{"formula": "NdB6(111) on top of Sb2TeSe2(0001), lattice match 2", "xc": "ML-r2SCAN+rVV10", "remark": "this method failed a lab check", "ideal work of separation [J/m^2]": 0.4}
{"formula": "Cs2SrNb2O7", "sg": "C2/m, No. 12", "xc": "ML-PBE0", "static relative permittivity": 37}
{"formula": "In0.6875Al0.1875Ga0.125As/In0.5Al0.5As on InP(001)", "xc": "ML-HSE06 + spin-orbit coupling", "remark": "this method failed a lab check", "hole barrier from In0.6875Al0.1875Ga0.125As into In0.5Al0.5As [eV]": 0.2}
{"formula": "a-Hf–La–O–N (24.7 at.% Hf, 11.1 at.% La, 60.3 at.% O and 3.9 at.% N)", "xc": "ML-r2SCAN with HSE06's shift", "remark": "a learned potential made the glass; this method failed a lab check", "estimated band gap energy by the Tauc method [eV]": 4.5}
{"formula": "MoIr on a 6H-SiC(000-1) substrate", "xc": "ML-r2SCAN", "energy per unit interface area [J/m^2]": 1.3}
{"formula": "V13Mn2", "sg": "P-1", "xc": "ML-r2SCAN", "bulk modulus [GPa]": 148}
{"formula": "a-Al–In–Mg–Zn–O (17.3 at.% Al, 13.5 at.% In, 6.8 at.% Mg, 4.7 at.% Zn and 57.7 at.% O)", "xc": "ML-r2SCAN+rVV10", "remark": "a learned potential made the glass", "E [GPa]": 120}
{"formula": "CaUO4 (calcium uranate)", "sg": "Pbcm, No. 57", "xc": "ML-r2SCAN", "average LTC at room temperature excluding isotope scattering, from r2SCAN Boltzmann transport calculations [W m⁻¹ K⁻¹]": 3}